Estimated by a model fitted to DFT

A complex of Ti replacing a Hf atom and interstitial K in HfO2 [Pca21] was studied in surrogate HSE06, where its charge-conserving binding energy for Ti_Hf(+1) + K_i(+1) → Ti_Hf–K_i(+2) equals 0.42 eV.